crystal & symmetry & theory & elastic constant (C11) [GPa] \\
\hline
orthorhombic Sr$_{12}$Ge$_{4}$SbAs$_{2}$P$_{2}$ & Fddd, No. 70 & ML-r2SCAN+rVV10 & 75 \\